Rough figures, taken from calculations and perturbed at random

α-Al2O3, nearest-neighbour pair of substitutional Hf on the Al site and a vacancy on the O sublattice; approximate HSE06; position of the -2/-3 level above the VBM: 7.98 eV
YF3, diffusing K interstitials with charge +1, orthorhombic; approximate r2SCAN; activation energy for migration (along [0 1 0]): 0.7 eV
Hf0.5Zr0.5O2 in hafnia's polar orthorhombic form, with Hf and Zr in alternate (001) planes, nearest-neighbour pair of a single La atom replacing Zr and substitutional Al on the Hf site; approximate HSE06 (remark: Al_Hf–La_Zr(0) can rearrange into a lower defect; the host may rearrange around Al_Hf–La_Zr(0); Al_Hf–La_Zr can rearrange into a lower defect); binding energy (positive if they attract) (Al_Hf(0) + La_Zr(0) → Al_Hf–La_Zr(0)): 1.21 eV
rhombohedral LaAlO3, substitutional Ca on the La sublattice; approximate HSE06; ε(0/-1) referenced to the valence band edge: 0.17 eV
bromellite (BeO), F on O's site next to Li on Be's site; approximate HSE06; energy of the 0/-2 transition above the valence band top: 8.29 eV
rutile TiO2, Nb occupying one Ti site and Ga on the Ti sublattice on neighbouring sites; approximate HSE06 (remark: sensitive to the host's soft mode); energy released by the reaction Ga_Ti(0) + Nb_Ti(+1) → Ga_Ti–Nb_Ti(+1): -0.32 eV
bixbyite In2O3, nearest-neighbour configuration of the In vacancy and Ti on the In sublattice; approximate HSE06; neutral-state association energy: 1.33 eV
alpha-GaN, substitutional B on the Ga site as a nearest neighbour of substitutional Mg on the Ga site; approximate HSE06; location of ε(0/-1) above the valence band edge: 0.93 eV
bixbyite Sc2O3, Al on Sc's site next to interstitial H; approximate HSE06 (remark: Al_Sc–H_i(-1) is lower with its parts further apart); complex binding energy, Al_Sc(0) + H_i(-1) → Al_Sc–H_i(-1): -0.11 eV
rutile SnO2, Mn(i) in charge state +2, unpaired electrons: 5; approximate HSE06; energy barrier for diffusion (excluding formation) (along [0 0 1]): 0.14 eV
rock-salt MgO, +3 state of the interstitial Ga atom; approximate r2SCAN; migration enthalpy (in all three dimensions): 0.72 eV
crystalline InGaZnO4, with Ga and Zn ordered in rows, N on O's site next to Sn on Ga's site; approximate HSE06 (remark: the host may rearrange around N_O–Sn_Ga(+3)); transition level above valence band (+3/+1): 0.19 eV
silicon, Al-on-Si substitution immediately neighbouring the Cr interstitial; approximate HSE06; +1/0 thermodynamic level (from VBM): 0.11 eV
ZrSiO4 (I41/amd), nearest-neighbour configuration of the P-on-Si substitution and one N atom in place of a host O atom; approximate HSE06 (remark: the host may rearrange around N_O–P_Si(+3)); thermodynamic +3/+2 level above the valence band: 0.63 eV
monoclinic HfO2, C on O's site; approximate HSE06; location of ε(+1/-2) above the valence band edge: 3.35 eV
4H-SiC, Cl occupying one C site adjacent to substitutional Ti on the Si site; approximate HSE06; +1/0 level relative to the VBM: 2.54 eV
cubic Y2O3 (Ia-3), Ge_Y-N_O pair; approximate HSE06; (+4/+3) level measured from the valence band maximum: 1.01 eV
monoclinic ZrO2 (P21/c), substitutional Si on the Zr site adjacent to Sc at a site normally held by Zr; approximate HSE06 (remark: the host may rearrange around Sc_Zr–Si_Zr(+1)); +1/0 ionization level above the VBM: 0.15 eV
wurtzite AlN, complex of beryllium at an aluminum site and zirconium in place of one aluminum atom; approximate HSE06; binding energy of the complex formed via Be_Al(-1) + Zr_Al(0) → Be_Al–Zr_Al(-1): 0.28 eV
ZB InP, substitutional Sn on the In sublattice beside a C_P substitution; approximate HSE06; binding energy (positive if they attract) (Fermi level at the conduction band's bottom): 0.41 eV
wurtzite ZnO (P63mc), Mg_Zn substitution next to a lithium atom at an interstitial site; approximate HSE06; neutral-state association energy: -0.31 eV
hexagonal La2O3, N occupying one O site next to one Ge atom in place of a host La atom; approximate HSE06 (remark: the host may rearrange around N_O(+1)); binding energy of the pair in charge state +2: 0.79 eV
monoclinic Ga2O3, tin substituting for gallium paired with substitutional zinc on the gallium sublattice; approximate HSE06; complex binding energy for total charge +1: 0.01 eV
α-quartz SiO2, 1NN complex of an empty Si lattice site with substitutional F on the O site; approximate HSE06; 0/-1 charge-state transition energy above the VBM: 4.48 eV
Y3Al5O12, interstitial S atoms in charge state -2, garnet; approximate HSE06 (remark: r2SCAN's barrier changed by +0.52 eV from the smaller supercell to the larger, so it may not be converged in the cell's size; In r2SCAN a form with the displaced host atom further from the guest, or the host further rearranged, lies up to 0.4 eV below the lowest compact form); migration energy (along [1 -1 -1]): 2.08 eV
zinc-blende BAs, single Be atom replacing B immediately neighbouring the H_i defect; approximate HSE06; complex binding energy, Be_B(-1) + H_i(-1) → Be_B–H_i(-2): -0.25 eV
zinc-blende BN, Be on B's site next to Be on B's site; approximate HSE06; energy released by the reaction Be_B(-1) + Be_B(-1) + h⁺ → Be_B–Be_B(-1): 0.1 eV
HfSiO4 (I41/amd), F on O's site next to Y on Hf's site; approximate HSE06 (remark: the host may rearrange around F_O–Y_Hf(-2)); E(0/-2) − E_VBM: 5.58 eV
beta-Si3N4, C at a N site next to substitutional P on the Si sublattice; approximate HSE06; depth of the +2/+1 level below the CBM: 5.13 eV
zinc-blende ZnSe, V_Se-V_Se pair; approximate HSE06; defect-pair binding energy for v_Se(0) + v_Se(0) → v_Se–v_Se(0): 0.21 eV
zinc-blende SiGe, C on Si's site next to interstitial F, an ordered alloy; approximate HSE06 (remark: C_Si–F_i(+1) can rearrange into a lower defect; C_Si(0) can rearrange into a lower defect; F_i(+1) can rearrange into a lower defect; F_i can rearrange into a lower defect); binding energy (attraction positive) for C_Si(0) + F_i(+1) → C_Si–F_i(+1): 0.64 eV
Cu2O, interstitial Ga atoms in charge state +1, cuprite; approximate HSE06; migration barrier (in all three dimensions): 0.53 eV